These calculated values have been blurred a little, so none is exact

1. Hf0.5Zr0.5O2 in hafnia's polar orthorhombic form, with Hf and Zr in alternate (001) planes, Al substituting for Zr next to Ti substituting for Hf: approximate HSE06 reaction energy gain for Al_Zr(-1) + Ti_Hf(0) → Al_Zr–Ti_Hf(-1) 0.4 eV
2. β-Ga2O3, nearest-neighbour pair of the O interstitial and an extra H atom between lattice sites: approximate HSE06 binding energy (positive if they attract) (H_i(+1) + O_i(0) → H_i–O_i(+1)) 0.8 eV
3. monoclinic ZrO2 [P21/c], first-neighbour pair formed by substitutional Ta on the Zr site and the H_i defect: approximate HSE06 charge-conserving binding energy for Ta_Zr(+1) + H_i(-1) → Ta_Zr–H_i(0) 0.42 eV
4. HfO2 [Pca21], Sr on Hf's site next to Y on Hf's site: approximate HSE06 (remark: the host may rearrange around Sr_Hf–Y_Hf(+2); the host may rearrange around Sr_Hf–Y_Hf(+1)) ε(+2/+1) above the valence band maximum 0.02 eV